Estimated by a model fitted to DFT

A manganese interstitial defect neighboring arsenic at the gallium position in beta-Ga2O3 was studied in ML-predicted HSE06, where its binding energy of the complex (> 0 is attractive) for (As_Ga-Mn_i)^{2+} formed from As_Ga^{+} + Mn_i^{+} equals 0.18 eV. Within surrogate HSE06, a lithium interstitial defect neighboring a carbon interstitial defect in monoclinic HfO2 is found to have a binding energy of the complex (> 0 is attractive) for (C_i-Li_i)^{-} formed from C_i^{2-} + Li_i^{+} of 1.14 eV. Within ML-estimated HSE06, the titanium–vacancy pair in diamond-cubic Ge is found to have a binding energy of the complex (> 0 is attractive) for (Ti_Ge-V_Ge)^{-} formed from Ti_Ge^{0} + V_Ge^{-} of 0.92 eV. Within ML-predicted HSE06, Mn on Ga's site next to Ti on In's site in InGaZnO4 (P2/m) (an ordered alloy) is found to have a binding energy of the complex (> 0 is attractive) for (Mn_Ga-Ti_In)^{+} formed from Mn_Ga^{0} + Ti_In^{+} of 0.1 eV. Silicon at the indium position neighboring barium at the indium position in cubic In2O3 was studied in ML-estimated HSE06, where its binding energy of the complex (> 0 is attractive) for neutral defects equals 2.81 eV. Within ML-HSE06, a sodium interstitial defect neighboring aluminum at the zirconium position in HfZrO4 (hafnium zirconium oxide) (Pc, No. 7) (chemically ordered alloy) is found to have a binding energy of the complex (> 0 is attractive) for Fermi level at the host's own trapped hole's level of 0.4 eV. Within ML-HSE06, Ge on C's site next to a vacancy of Si in 3C-SiC (F-43m) is found to have a binding energy of the complex (> 0 is attractive) for (Ge_C-V_Si)^{+} formed from Ge_C^{+} + V_Si^{0} of 3.19 eV. Within estimated HSE06, a magnesium interstitial neighboring arsenic at the oxygen position in rocksalt MgO is found to have a binding energy of the complex (> 0 is attractive) for (As_O-Mg_i)^{4+} formed from As_O^{2+} + Mg_i^{2+} of -0.95 eV.